# Learned estimates of DFT results for real and hypothetical materials

Y4Rh7Sn6 [Im-3m] was studied in ML-r²SCAN, where its interband ε2 (3 eV) equals 13.2.

Pr3WO5F5 [Cm] was studied in ML-r²SCAN, where its mean longitudinal polar phonon equals 57.6 meV.

Within ML-r²SCAN, BaAu4Si2 [C2/m] is found to have a rms Fermi velocity of 6.82 ×10⁵ m/s.

Within ML-HSE06, AgGeBiSe3 [Imm2] is found to have an estimated least direct gap of 0.82 eV.

Within ML-r²SCAN, Zr5Ti7O24 [Pc] is found to have an electron density of states mass of 8.7 m_e.

Within ML-r²SCAN, MgCaGeO4 [P4_122] is found to have a largest longitudinal e of 0.02 C/m².

Within ML-r²SCAN shifted to the HSE06 gap with spin–orbit coupling, Ba10Ge2H20Pd3 [P2_1/m] is found to have an estimated onset above band gap of 0.157 eV.

Y5W2O12 [Pmn2_1] was studied in ML-r²SCAN+U, where its vibrational free energy (100 K) equals 61.7 meV/atom.

Within ML-r²SCAN, Na8Ti3Cr4PdF32 [Cm] is found to have an electron mass (along c) of 16.4 m_e.

Mg2AuO2Br [R-3m] was studied in ML-r²SCAN+rVV10 shifted to the HSE06 gap, where its birefringence at 589 nm equals 0.161.

CaGaCuRh [P21/m] was studied in ML-r²SCAN, where its elastic constant (C12) equals 57 GPa.

SrGaSi [P63/mmc] was studied in ML-r²SCAN, where its universal anisotropy index equals 0.213.